Neural-network predictions for known or invented materials:

ML-r2SCAN predicts that a neutral ruthenium vacancy (V(Ru)) in Pm2Ni3RuGe4 (space group P-4m2) (Ru-rich limit) has an energy of formation of 1.32 eV.
ML-r2SCAN predicts that Tl4W5O17 (space group P-1) has an electron band mass of 5.2 m_0.
ML-r2SCAN gives ZrSiB glass (atomic ratio Zr:Si:B = 86:6:8) (remark: a learned potential made the glass) a formation energy E_f of -0.08 eV per atom.
ML-PBEsol+U gives LiPO2F2 (space group C2/c) (remark: without LO-TO splitting) a maximum zone-center phonon frequency (no LO-TO splitting) of 1193 cm^-1.
ML-r2SCAN gives the La3Sr/a-ZrO2 interface (remark: a learned potential made the glass) a work of separation with slabs frozen at the interface geometry of 3.55 J/m^2.
ML-r2SCAN+rVV10 with HSE06 band edges predicts that V3Sb(110)/AlGaAs2(001) [zincblende (100)] (remark: this method failed a lab check) has an electron injection barrier of 0.97 eV.
ML-r2SCAN+rVV10 gives the Ta-terminated TaB2(0001) (aluminium diboride type)/Pt(111) interface (remark: this method failed a lab check) an interfacial work of separation of 6.12 J/m^2.
ML-r2SCAN+rVV10 with HSE06 band edges gives Ca(100)/ZrSe2(0001) (remark: this method failed a lab check) an electron injection barrier of 0.09 eV.
ML-r2SCAN+rVV10 gives the Mg7MoInSn7Sb16 (-112) surface (space group P1) an E_surf of 0.59 J/m^2.
ML-r2SCAN+U gives Lu2Co(SO4)2(SeO3)2 (space group P-1) a bulk modulus B of 46.6 GPa.
ML-r2SCAN+rVV10 predicts that HfZn3SiF14 (space group P63) has an electron band mass of 0.59 m_0.
ML-r2SCAN+rVV10 with HSE06 band edges predicts that the Ba2OTe(001)/MgSc2S4(110) heterojunction has a VBO (film relative to the substrate) of 1.51 eV.
ML-r2SCAN predicts that the Sr–Au antisite pair in SrAu10Sn (space group Pmmm) (charge: 0) has a formation energy of a close antisite pair of 1.78 eV.
ML-r2SCAN+D3 predicts that amorphous SiSe (atomic ratio Si:Se = 11:89) (remark: a learned potential made the glass) has an energy of formation of -0.06 eV per atom.
ML-r2SCAN predicts that the Ag2Mo2O7 (110) surface (space group Fd-3m) has an E_surf of 0.57 J/m^2.
ML-HSE06 gives an aluminum-on-germanium substitution (Al(Ge)) in BaGe(PO4)2 (space group C2/m) (remark: further charges may be stable) a charge-state transition level (0/-1) referenced to the VBM of 0.68 eV.
ML-HSE06 + SOC predicts that the In0.1875Al0.125Ga0.6875As0.625P0.375/AlxGa1−xP (x = 0.1875) heterojunction, (001) orientation, at the in-plane lattice constant of AlP (remark: this method failed a lab check) has a VBO (first layer relative to the second layer) of 0.58 eV.
ML-r2SCAN+rVV10 gives Hf2GaCu4Ag2 (space group Fmm2) a rigidity modulus of 50 GPa.
ML-r2SCAN gives ScGa2 in contact with 4H-SiC(000-1) an interfacial energy σ of 1.49 J/m^2.
an ML model of the study of a defect (r2SCAN, against HSE06's band edges) gives zinc in an interstitial position (Zn(i)) in AgIn5S8 (space group P4332) (remark: further charges may be stable) a defect formation energy E_f (EF at midgap, most favorable chemical potentials) of -0.41 eV.
ML-HSE06 + SOC predicts that In0.875Ga0.125As/Al0.75Ga0.25As on GaAs(110) (remark: this method failed a lab check) has a VBO (first layer relative to the second layer) of 0.78 eV.
ML-r2SCAN+rVV10 predicts that In4Sb2S9 (space group P-3c1) (at 300 kelvin) has a phonon thermal conductivity of the isotopically pure crystal of 1.21 W m-1 K-1.
an ML model of a dielectric-dependent hybrid + SOC gives the β-Al0.25In0.25Ga1.5O3/β-Al0.25Lu0.5Ga1.25O3 heterojunction, (−201) orientation, at the in-plane lattice constant of β-Al0.5In0.25Ga1.25O3 (remark: this method failed a lab check) a CBO (second layer relative to the first layer) of 0.46 eV.
ML-r2SCAN+rVV10 with HSE06 band edges gives the BiOF(001)/K2CdO2(001) (I4/mmm) heterojunction, fit 3 a VBO (film relative to the substrate) of -3.01 eV.